compound, symmetry, system, method, remark, result
"Ga0.4375In0.5625As/GaSb0.9375As0.0625 heterostructure, (001) orientation, at the in-plane lattice constant of GaAs", -, -, ML-HSE06 + SOC, this method failed a lab check, valence band lineup (In0.5625Ga0.4375As measured from GaAs0.0625Sb0.9375) -0.87 eV
Fe53Hf34P13 glass, -, -, ML-r2SCAN meta-GGA, a learned potential made the glass, mass density ρm 10.59 g/cc
BaHo2O4(100), Pnma, -, "ML-BEEF-vdW, on RPBE's structures", -, BEEF-vdW oxygen adsorption energy E_ads 1.57 eV
magnesium tungstate (MgWO4), Cmcm, (001) surface plane, ML-r2SCAN meta-GGA, -, surface energy γ 0.61 J/m^2
V2MgB, Cm, -, ML-r2SCAN meta-GGA, -, heat of formation -0.26 eV atom⁻¹
LiZnBe5BO8, I-4m2, -, ML-r2SCAN meta-GGA, -, modulus of elasticity in shear 130 GPa
Ca3Pr22C8Br40, P-1, -, ML-r2SCAN+rVV10, -, compression modulus 27.9 GPa
cubic PtP2(100)/hexagonal GaN(10-10) interface, -, -, ML-r2SCAN+rVV10 with HSE06 band edges, -, valence band lineup (PtP2 measured from GaN) 1.53 eV
PaZr2(001), Cmcm, -, ML-r2SCAN+rVV10, -, surface energy γ 1.94 J/m^2
1L-MoS2 in contact with Cu(110), -, -, ML-r2SCAN+rVV10, -, unrelaxed W_sep 1.13 J/m^2
magnesium metagermanate (MgGeO3), R-3, (10-14) surface plane, ML-r2SCAN meta-GGA, -, surface energy γ 1.30 J/m^2
Re(0001) on Ta2C(01−11) (anti-CdI2 structure), -, -, ML-r2SCAN+rVV10, this method failed a lab check, work of separation 4.70 J/m^2